* amorphous Cr57Sb37Sc6 oxynitride with 37% N: ML-r2SCAN (remark: a learned potential made the glass) formation energy -1.70 eV/atom
* Ca6In5Ge (Cmmm, no. 65), (110) facet: an ML model of the study of adsorption in HSE06+D4 (starting from r2SCAN's structures) adsorption energy of O by HSE06+D4 -1.52 eV
* face-centered cubic rhodium, dilute Mn dopant: ML-r2SCAN heat of solution from its element -0.84 eV
* melt-quenched amorphous Si0.53Sn0.47O2: ML-r2SCAN+rVV10 (remark: a learned potential made the glass) density 4.07 g/cm³
* amorphous Zn63Sn23Mg14 oxide: ML-r2SCAN+rVV10 (remark: a learned potential made the glass) Young's modulus 109 GPa
* SbF5 (C2/c): ML-r2SCAN+rVV10 (remark: without LO-TO splitting) top optical phonon 732 cm-1
* Nd2Ni2Al (Cmmm, no. 65): ML-r2SCAN bulk modulus 77 GPa
* MgNi(BO3)2 (R-3, no. 148), V_Mg^{0}, Mg-rich: ML-r2SCAN+U defect formation energy 10.45 eV
* LiMgAl4V6O16 (R3m, no. 160): ML-r2SCAN bulk modulus 195 GPa
* melt-quenched amorphous Zr0.54La0.46OxNy (N/(N+O) = 0.21): ML-r2SCAN+rVV10 (remark: a learned potential made the glass) formation energy -3.25 eV/atom
* V2Si (Pmmn, no. 59), (011) facet: ML-r2SCAN work function 4.25 eV
* NaSr3NbO6 (R-3c, no. 167): ML-r2SCAN shear modulus 58 GPa